A fitted model's guesses.

With ML-r2SCAN+rVV10, we obtain for AgGdSe2 in R-3m a conduction-band effective mass parallel to the ab plane of 0.90 m0. With ML-DFT-r2SCAN, we obtain for AuScS2 in R-3m a conduction-band effective mass parallel to the ab plane of 0.65 m0. With ML-DFT-r2SCAN, we obtain for Lu2MnO2Se2 in P-4m2 a conduction-band effective mass parallel to the ab plane of 1.35 m0. Calculations on LiK<sub>2</sub>SbAsP in R3m with ML-DFT-r2SCAN yield a conduction-band effective mass parallel to the ab plane of 0.31 m0. With ML-DFT-r2SCAN, we obtain for In<sub>6</sub>MoO<sub>12</sub> (indium molybdenum oxide) in R-3 a conduction-band effective mass parallel to the ab plane of 2.57 m0. With ML-DFT-r2SCAN, we obtain for Na<sub>2</sub>KMg<sub>2</sub>F<sub>7</sub> (sodium potassium magnesium fluoride) in I4/mmm a conduction-band effective mass parallel to the ab plane of 0.56 m0. Calculations on Sr4Sb2S in I4/mmm with ML-r2SCAN+rVV10 yield a conduction-band effective mass parallel to the ab plane of 0.269 m0. With ML-r2SCAN+U, we obtain for Mg<sub>3</sub>TiAs<sub>6</sub>Pt<sub>2</sub>O<sub>24</sub> in R3 a conduction-band effective mass parallel to the ab plane of 5.0 m0. With ML-r2SCAN+U+rVV10, we obtain for CdS2I6 in P-31m a conduction-band effective mass parallel to the ab plane of 1.11 m0. Calculations on Er<sub>2</sub>Bi<sub>2</sub>Ti<sub>3</sub>O<sub>12</sub> (erbium bismuth titanium oxide) in I4/mmm with ML-DFT-r2SCAN yield a conduction-band effective mass parallel to the ab plane of 0.54 m0. Calculations on K<sub>2</sub>NbF<sub>6</sub> (potassium niobium fluoride) in P4<sub>2</sub>/mnm with ML-DFT-r2SCAN yield a conduction-band effective mass parallel to the ab plane of 31 m0. With ML-DFT-r2SCAN, we obtain for SrGa2SnO6 in R3 a conduction-band effective mass parallel to the ab plane of 0.287 m0. Calculations on BiB<sub>2</sub>F<sub>15</sub> in P4<sub>2</sub>/n with ML-r2SCAN+rVV10 yield a conduction-band effective mass parallel to the ab plane of 6.1 m0. With ML-DFT-r2SCAN, we obtain for Mg<sub>2</sub>GeS<sub>4</sub> in I-42m a conduction-band effective mass parallel to the ab plane of 0.93 m0. Calculations on ZnSnSb2 in I-42d with ML-DFT-r2SCAN yield a conduction-band effective mass parallel to the ab plane of 0.039 m0. With ML-r2SCAN+rVV10, we obtain for SrBr2 in R-3m a conduction-band effective mass parallel to the ab plane of 0.43 m0.